Properties predicted by machine learning for known or invented materials (not first-principles results).

With ML-DFT-r2SCAN, we obtain for Er2Ni12Ge7 (P-6) a shear modulus of 51 GPa.
With ML-r2SCAN+rVV10 and HSE06, we obtain for RbKSiSeS2 (C2/m) an ε_∞ of 3.5.
Calculations on CsAs3F10 (P63) with ML-DFT-HSE06 yield a predicted band gap E_g of 6.9 eV.
With ML-r2SCAN with HSE06 band edges, we obtain for a film of BePd on BP(001) (remark: this method failed a lab check) an electron injection barrier of 1.3 eV.
Calculations on Ni2P (P-62m) with ML-DFT-r2SCAN yield a bulk modulus K of 207 GPa.
Calculations on amorphous Fe75B15P10 with ML-DFT-r2SCAN (remark: a learned potential made the glass) yield a density of 7.1 g/cc.
Calculations on O migration by the interstitial mechanism in Sc2Al21RhO28 (P-3) (path: the easiest) with ML-r2SCAN on a learned potential's paths yield a migration barrier E_m of 1.7 eV.
Calculations on amorphous Si0.48La0.29Sc0.23O1.06N0.45 with an ML model of a learned potential yield a density of 4.3 g/cc.
With ML-DFT-PBEsol, we obtain for the (101) Rh6Mo5Sn7Ca surface (C222_1, #20) a WF of 4.3 eV.
Calculations on NbSrO2N (P4mm, #99) with ML-DFT-r2SCAN (remark: without LO-TO splitting) yield an ω_max(Γ) of 878 cm-1.
With ML-r2SCAN+U, we obtain for Mn2SrO4 (Pmc2_1, #26) an effective mass of electrons of 3 m0.
Calculations on the (101) NiPtCa surface (Pnma, #62) with ML-DFT-r2SCAN yield an adsorption energy E_ads of F at the r2SCAN level of -2.4 eV.
With ML-HSE06+SOC, we obtain for the AlN–In0.125Al0.8125Ga0.0625N heterointerface on a (10−10) Al0.1875Ga0.8125N substrate (remark: this method failed a lab check) a CBO (second layer relative to the first layer) of -0.8 eV.
Calculations on a film of NiZn on GaN(000-1) with ML-r2SCAN with HSE06 band edges (remark: this method failed a lab check) yield an electron injection barrier of 1.5 eV.
Calculations on the (11-20) Rh2Np surface (P6_3/mmc, #194) with ML-DFT-r2SCAN yield a WF of 3.7 eV.
Calculations on Pb2EuBr6 (R-3m, #166) with ML-r2SCAN+rVV10 yield a heat of formation of -1.4 eV per atom.
With ML-r2SCAN+rVV10, we obtain for Mg(0001) on NbN(001) (rock salt structure) (remark: this method failed a lab check) a work of separation of 1.3 J m⁻².
Calculations on V3Fe2AgCa2O12 (I4_1/acd, #142) with ML-r2SCAN+U yield a bulk modulus K of 117 GPa.
With ML-r2SCAN+rVV10 with HSE06 band edges, we obtain for the VTc(110) (Pm-3m)/Ag2ZnSnS4(110) (I-42m) contact (remark: this method failed a lab check) an electron injection barrier of 0.2 eV.
With ML-r2SCAN with HSE06 band edges, we obtain for Ba replacing K in rock-salt KH (remark: further charges may be stable) a charge-state transition level (0/+) referenced to the VBM of 4.1 eV.
With ML-r2SCAN+rVV10, we obtain for amorphous Al0.7La0.16B0.14O0.75N0.5 (remark: a learned potential made the glass) a ΔE_f of -2.4 eV per atom.
Calculations on Eu2(Te2O4)(HPO3)2·4H2O (P-1, #2) with ML-DFT-HSE06 yield a predicted band gap E_g of 1.8 eV.
With ML-DFT-r2SCAN, we obtain for FeGa2Al (P42nm) a predicted band gap E_g of 0.6 eV.
With ML-r2SCAN+rVV10, we obtain for the TaB(111)–W(110) interface (remark: this method failed a lab check) a work of separation of 5.5 J m⁻².